Learned estimates of DFT results for possibly hypothetical materials (not first-principles results).

## Ti10P2H6N4O3 [No. 14]
ML-HSE results
predicted VBM–CBM gap: 0.00 eV

## Cd3In2FeCoB2Te12 [Pc]
ML-r²SCAN+rVV10 results
shear modulus: 15.1 GPa